Surrogate-model predictions

- Pt(001) on BaF2(110) (fluorite structure): ML-r2SCAN+rVV10 (remark: this method failed a lab check: a work of adhesion's change between two substrates) interfacial work of separation 0.54 J/m^2
- film of Na (100) on Ir4Si5 (001): ML-r2SCAN+rVV10 interfacial work of separation 1.43 J/m^2